Crystal & Symmetry & Method & Interband ε2 (1.5 eV) \\
\hline
hexagonal SrPtTe & P-6m2, no. 187 & ML-r2SCAN+rVV10 & 5.3 \\
tetragonal BaAu$_6$As$_2$ & P4/mmm, no. 123 & ML-r2SCAN & 18 \\
hexagonal Ca$_2$Cu$_2$SbRu & P-6m2, no. 187 & ML-r2SCAN+rVV10 & 17 \\
Sc3SnB5 & P-3m1 & ML-r2SCAN & 16 \\
SrPd2Au5 & Pbam & ML-r2SCAN & 21 \\
orthorhombic Ti$_5$Nb & Amm2, no. 38 & ML-r2SCAN & 32 \\
tetragonal MoCo$_3$Ga$_2$ & P4/mmm, no. 123 & ML-r2SCAN & 28 \\
Ni5Al4Si4 & P-43m & ML-r2SCAN & 7 \\